- InSe monolayer/HfN(100) interface: ML-r²SCAN+rVV10 unrelaxed work of separation W_sep 2.21 J/m^2
- Rb2In2Al2As4O16(OH)2 (P-1): ML-QSGW estimated band gap 8.04 eV
- TlInS2 (211) surface (I4/mcm): ML-r²SCAN+rVV10 ionization energy 5.38 eV
- InAgPaTe3 (P2_1/m): ML-r²SCAN+rVV10 average electron effective mass 6.6 m0
- crystalline IrNb on amorphous HfO2: ML-r²SCAN (remark: a learned potential made the glass; this method failed a lab check) effective work function of the metal on the dielectric 4.19 eV
- Na3Ni3IO8 (R-3m): ML-r²SCAN+U bulk modulus K 96 GPa
- Ca2LaAgF8 (P4/mmm), temperature: 300: ML-r²SCAN direction-averaged phonon thermal conductivity of the isotopically pure crystal at 300 K from the Boltzmann transport equation with r2SCAN 2.83 W/mK
- LaGaOSe2 (Pca2_1): ML-r²SCAN high-frequency relative permittivity 6.28
- amorphous Ta46La44Hf10 oxide: ML-r²SCAN with HSE06's shift (remark: a learned potential made the glass; this method failed a lab check) estimated E_Tauc 5.07 eV
- Sb2Te3 monolayer/Os(10-10) interface: ML-r²SCAN+rVV10 unrelaxed work of separation W_sep 3.36 J/m^2
- Pb5Hf4ZrO15 (Cm): ML-r²SCAN average electron effective mass 0.43 m0
- AgSb0.25Ta0.75O3–LaScO3 heterointerface, strained to KNbO3 (001): an ML model of a dielectric-dependent hybrid with spin–orbit coupling (remark: this method failed a lab check) conduction band offset E_c(second layer) − E_c(first layer) 2.46 eV
- a-Ge-Sn-As (35 at.% Sn and 10 at.% As, balance Ge): ML-r²SCAN+rVV10 (remark: a learned potential made the glass) mass density (ρ) 5.85 g/cm3
- a-BeZrO3 gate dielectric on Si: ML-r²SCAN with hybrid band edges (remark: a learned potential made the glass; this method failed a lab check) conduction-edge offset (barrier for electrons) 1.52 eV
- La0.5Bi0.5InO3/PbHfO3 on PbTiO3(001): an ML model of a dielectric-dependent hybrid with spin–orbit coupling (remark: this method failed a lab check) conduction band offset E_c(second layer) − E_c(first layer) -0.69 eV
- Ca2Al4Ge3TeS (Cmc2_1): ML-HSEsol (remark: without LO-TO splitting) maximum zone-center phonon frequency (no LO-TO splitting) 426 cm-1